Estimated by a model fitted to DFT

film of Cu<sub>3</sub>Au(111) on caesium chloride-structured RuSi(110) | surrogate r²SCAN+rVV10 (remark: this method has passed no lab check, and failed one on pairs that react) | work of separation 3 J/m²
P4/nmm LaSF(001) on Cmc21 Sr2Nb2O7(010) | surrogate r²SCAN+rVV10 | work of separation 0.5 J/m²
Ni<sub>2</sub>Si(101) deposited on tetragonal GeO<sub>2</sub>(100) | surrogate r²SCAN+rVV10 (remark: this method failed a lab check: work of separation) | work of separation 1.3 J/m²
HoHg(110) deposited on Ti<sub>2</sub>O<sub>3</sub>(0001) | surrogate r²SCAN+rVV10 | work of separation 2.5 J/m²
YNbO<sub>4</sub>(22-1) deposited on CaF<sub>2</sub>(111) | surrogate r²SCAN+rVV10 | work of separation 1.2 J/m²
Pt<sub>2</sub>Ge<sub>3</sub>(100) deposited on hexagonal MoTe<sub>2</sub>(0001) | surrogate r²SCAN+rVV10 (remark: this method failed a lab check: work of separation) | work of separation 1 J/m²
LaSn<sub>3</sub>(100) deposited on FeCo(110) | surrogate r²SCAN+rVV10 | work of separation 2.9 J/m²
Nb<sub>3</sub>Sn(100) deposited on ZrSi(111) | surrogate r²SCAN+rVV10 | work of separation 3.1 J/m²
PtSi(101) deposited on Hf<sub>5</sub>Al<sub>3</sub>N(10-10) | surrogate r²SCAN+rVV10 | work of separation 3.4 J/m²
P63/mmc AlTi4N3(0001) on P63/mmc Ti3Al(0001) | surrogate r²SCAN+rVV10 | work of separation 5.1 J/m²
trigonal Si<sub>3</sub>N<sub>4</sub>(10-10) deposited on TlCl(110) | surrogate r²SCAN+rVV10 | work of separation 1.6 J/m²
YSe(100) deposited on PtAs<sub>2</sub>(100) | surrogate r²SCAN+rVV10 (remark: this method failed a lab check: work of separation) | work of separation 2.1 J/m²
Pt(111) deposited on LuRh<sub>2</sub>(110) | surrogate r²SCAN+rVV10 | work of separation 4.4 J/m²
P63/mmc Pt2B(0001) on C2/c BiO2(100) | surrogate r²SCAN+rVV10 (remark: this method failed a lab check: work of separation) | work of separation 0.9 J/m²
Im-3m W(100) on P-421m BaSe3(001) | surrogate r²SCAN+rVV10 (remark: this method failed a lab check: work of separation) | work of separation 3 J/m²
Fm-3m ThN(100) on P2/c InTaO4(110) | surrogate r²SCAN+rVV10 (remark: this method failed a lab check: work of separation) | work of separation 2.8 J/m²